ML-r2SCAN+rVV10 gives orthorhombic BaCd2Te3 (Pmn2_1) an energy offset of the second conduction band from the first of 0.30 eV.